Formula & Symmetry & System & Method & Remark & Result \\
\hline
La4Cu2Sn5 & C2/m & - & ML-r2SCAN meta-GGA & - & Drude plasma frequency 2.23 eV \\
Ni(SeO4)2 & C2/m & - & ML-r2SCAN+U+rVV10 & - & K0 22.7 GPa \\
Hf₂₆O₃₅ & C2/m & - & ML-r2SCAN meta-GGA & - & ΔEf -3.20 eV/atom \\
BaCdMgAsP & Cmc2₁ & - & ML-r2SCAN and r2SCAN+rVV10 & - & low-frequency dielectric constant 16.6 \\
CsNa₃Li₂In₉F₃₃ & R-3m & - & ML-r2SCAN meta-GGA & - & hole effective mass mh* 17.1 m0 \\
Si₃Sn₄GeBi₈O₂₄ & R3 & calculated at 300 K & ML-r2SCAN+U & - & isotopically pure lattice thermal conductivity 1.01 W/m-K \\
R3m NiS(11-20) on Pnma GeS(100) & - & - & ML-r2SCAN+rVV10 with HSE06 band edges & this method failed a lab check & electron Schottky barrier 1.28 eV \\
Ca₈Yb₇AlPdAu₇ & Amm2 & - & ML-r2SCAN meta-GGA & - & resistivity ρ at 300 K 48 micro-ohm cm \\
Ba6P3C4S3N6 & R-3 & - & ML-r2SCAN+rVV10 & - & K0 40.4 GPa \\
Ta3Au on Si(001), with segregated Pt & - & - & ML-r2SCAN meta-GGA & - & interface energy 0.28 J m-2 \\
Y2Ga7 & P-3m1 & (10-12) surface & ML-r2SCAN meta-GGA & - & surface energy γ 0.79 J m-2 \\
AlAs0.875Sb0.125/In0.3125Ga0.6875As on AlAs(001) & - & - & ML-HSE06 + SOC & this method failed a lab check & CBO (In₀.₃₁₂₅Ga₀.₆₈₇₅As − AlAs₀.₈₇₅Sb₀.₁₂₅) -0.38 eV \\
cadmium telluride/Hg₀.₃₇₅Cd₀.₆₂₅S₀.₂₅Te₀.₇₅ interface, coherently strained to (001)-oriented CdTe & - & - & ML-HSE06 + SOC & this method failed a lab check & CBO (Hg₀.₃₇₅Cd₀.₆₂₅S₀.₂₅Te₀.₇₅ − CdTe) -0.68 eV \\
Dy & P63/mmc & dilute N solute & ML-r2SCAN meta-GGA & - & solution enthalpy referenced to the pure solute element -1.81 eV \\
lithium iodide (100) [Fm-3m] on a Mg₂PN₃(100) [Cmc2₁] substrate, fit 2 & - & - & ML-r2SCAN+rVV10 with HSE06 band edges & - & VBO (LiI − Mg₂PN₃) -0.74 eV \\
Ca₇TaSi₂N₉ & P2₁/m & - & ML-r2SCAN meta-GGA & - & elastic shear modulus 62 GPa \\
K4Mg2OsTaO6F6 & P3m1 & - & ML-r2SCAN+rVV10 & - & average electron effective mass 5.7 m0 \\
Ag3Mn2MgF9 & P-3m1 & - & ML-HSE06 hybrid DFT & - & estimated energy band gap 3.21 eV \\
Cs₂S₂O₈ & P2₁/c & - & ML-r2SCAN meta-GGA & - & low-frequency dielectric constant 5.42 \\
Pb₀.₅Ca₀.₅HfO₃/BiAlO₃ interface, coherently strained to (001)-oriented KTaO₃ & - & - & an ML model of a dielectric-dependent hybrid + SOC & this method failed a lab check & VBO (Ca₀.₅Pb₀.₅HfO₃ − BiAlO₃) 0.52 eV \\
HgCd₂MgO₄ & P-3m1 & V_{Cd}×, Cd-rich regime & ML-r2SCAN meta-GGA & - & formation energy E_f 4.87 eV \\
LiBaCl₃ & Pm-3m & - & ML-r2SCAN meta-GGA & - & elastic shear modulus 22.7 GPa \\
BaSc2Mn2Cu2S7 & P21/c & - & ML-r2SCAN+rVV10 & - & K0 67 GPa \\
tin(100) on iridium oxide (110) & - & - & ML-r2SCAN+rVV10 & this method failed a lab check & ideal work of separation 2.27 J m-2 \\
BaSi₆/silicon(111) metal-semiconductor junction, with Se segregation & - & - & ML-r2SCAN with HSE06 band edges & this method failed a lab check & electron Schottky barrier 0.58 eV \\
Mg₂SiO₄ & R-3 & (0001) surface & ML-r2SCAN meta-GGA & - & surface energy γ 1.33 J m-2 \\
Ti₃Ir/N-terminated diamond(001) metal-semiconductor junction & - & - & ML-r2SCAN with HSE06 band edges & this method failed a lab check & electron Schottky barrier 3.47 eV \\
amorphous Pb₅₂S₂₄Ge₁₇Ta₇ & - & - & ML-r2SCAN with HSE06's shift & a learned potential made the glass; this method failed a lab check & estimated Tauc bandgap Eg 0.97 eV \\
ThNCl bilayer & - & - & ML-r2SCAN+rVV10 & this method failed a lab check & W_sep 0.422 J m-2 \\
P63/mmc BN(0001) on Fd-3m Si(110), fit 2 & - & - & ML-r2SCAN+rVV10 with HSE06 band edges & - & VBO (BN − Si) -1.65 eV \\
Hf & P63/mmc & dilute Ta solute & ML-r2SCAN meta-GGA & - & solution enthalpy referenced to the pure solute element 0.67 eV \\
Mn₃O(SeO₃)₃ & C2/m & - & ML-r2SCAN+U & - & estimated energy band gap 0.29 eV \\